Machine-learning estimates for known or invented materials (not first-principles results).

formula, functional, remark, result
"β-Ga₂O₃/β-Al₀.₇₅In₀.₅Ga₀.₇₅O₃, (−201) orientation, at the in-plane lattice constant of β-In₀.₂₅Ga₁.₇₅O₃", an ML model of a dielectric-dependent hybrid+SOC, this method failed a lab check, E_v(β-Ga₂O₃) - E_v(β-Al₀.₇₅In₀.₅Ga₀.₇₅O₃) -0.20 eV
PbSnO3/LaAl0.25Sc0.75O3 on KSbO3(001), an ML model of a dielectric-dependent hybrid+SOC, this method failed a lab check, E_v(PbSnO₃) - E_v(LaAl₀.₂₅Sc₀.₇₅O₃) 0.49 eV
"BaHfₓSn₁₋ₓO₃ (x = 0.75)/KNbO₃, (001) orientation, at the in-plane lattice constant of Ba₀.₅Pb₀.₅HfO₃", an ML model of a dielectric-dependent hybrid+SOC, this method failed a lab check, E_v(BaHf₀.₇₅Sn₀.₂₅O₃) - E_v(KNbO₃) -0.68 eV
"AgNbO₃/KTaₓNb₁₋ₓO₃ (x = 0.5), (001) orientation, at the in-plane lattice constant of Ba₀.₅Sr₀.₅TiO₃", an ML model of a dielectric-dependent hybrid+SOC, this method failed a lab check, E_v(AgNbO₃) - E_v(KTa₀.₅Nb₀.₅O₃) 0.83 eV